Values estimated by a neural network for possibly hypothetical materials.

ML-r2SCAN+rVV10 with HSE06 band edges gives lithium niobate-structured LiTaO3(11−20) covered by TiAl(101) an electron barrier of 0.94 eV.
ML-r2SCAN+rVV10 with HSE06 band edges predicts that fluorite-structured ThO2(110) covered by Re(0001) has an electron barrier of 2.77 eV.
ML-r2SCAN+rVV10 with HSE06 band edges predicts that rutile-structured SnO2(110) covered by RuAl(110) has an electron barrier of -0.24 eV.
ML-r2SCAN+rVV10 with HSE06 band edges gives Pb(111) on Y2Si2O7(111) (thortveitite structure) an electron barrier of 2.53 eV.
ML-r2SCAN+rVV10 with HSE06 band edges gives Ca-ended orthorhombic perovskite-structured CaZrO3(010) covered by Cu3Au(111) an electron barrier of 2.28 eV.
ML-r2SCAN+rVV10 with HSE06 band edges gives X1 oxyorthosilicate-structured La2SiO5(−101) covered by TiN(001) an electron barrier of 1.77 eV.
ML-r2SCAN+rVV10 with HSE06 band edges predicts that Cu3Au(111) on In2O3(0001) (corundum structure) has an electron barrier of -0.02 eV.
ML-r2SCAN+rVV10 with HSE06 band edges predicts that Cu(111) on CaF2(110) (fluorite structure) has an electron barrier of 4.63 eV.
ML-r2SCAN+rVV10 with HSE06 band edges predicts that orthorhombic perovskite-structured LaInO3(001) covered by Ni(001) has an electron barrier of 1.45 eV.
ML-r2SCAN+rVV10 with HSE06 band edges gives wurtzite-structured ZnO(11−20) covered by CoAl(110) an electron barrier of -0.10 eV.
ML-r2SCAN+rVV10 with HSE06 band edges predicts that scheelite-structured LiYF4(101) covered by Na(110) has an electron barrier of 2.13 eV.
ML-r2SCAN+rVV10 with HSE06 band edges gives orthorhombic perovskite-structured NaTaO3(120) covered by Ir(111) an electron barrier of 0.86 eV.
ML-r2SCAN+rVV10 with HSE06 band edges gives antifluorite-structured Na2O(110) covered by In(101) an electron barrier of 0.44 eV.
ML-r2SCAN+rVV10 with HSE06 band edges gives orthorhombic perovskite-structured LaScO3(010) covered by Sc(0001) an electron barrier of 1.55 eV.
ML-r2SCAN+rVV10 with HSE06 band edges gives wurtzite-structured AlN(11−20) covered by CuAu(101) an electron barrier of 3.21 eV.
ML-r2SCAN+rVV10 with HSE06 band edges predicts that B-type pentoxide-structured Ta2O5(110) covered by Al3Sc(111) has an electron barrier of 0.98 eV.
ML-r2SCAN+rVV10 with HSE06 band edges gives V(110) on InTaO4(010) (wolframite structure) an electron barrier of 1.08 eV.
ML-r2SCAN+rVV10 with HSE06 band edges predicts that valentinite-structured Sb2O3(100) covered by AgMg(110) has an electron barrier of 0.79 eV.
ML-r2SCAN+rVV10 with HSE06 band edges predicts that rock salt-structured KCl(110) covered by Sn(100) has an electron barrier of 2.94 eV.
ML-r2SCAN+rVV10 with HSE06 band edges gives rutile-structured MgF2(101) covered by In(101) an electron barrier of 2.68 eV.
ML-r2SCAN+rVV10 with HSE06 band edges gives Sr-ended orthorhombic perovskite-structured SrHfO3(010) covered by CuAu(101) an electron barrier of 3.04 eV.
ML-r2SCAN+rVV10 with HSE06 band edges gives calcite-structured MgCO3(10−14) covered by Pb(111) an electron barrier of 2.42 eV.
ML-r2SCAN+rVV10 with HSE06 band edges predicts that ilmenite-structured MgTiO3(0001) covered by Au(001) has an electron barrier of 3.06 eV.
ML-r2SCAN+rVV10 with HSE06 band edges predicts that Ca-ended orthorhombic perovskite-structured CaSnO3(010) covered by TiN(001) has an electron barrier of -0.17 eV.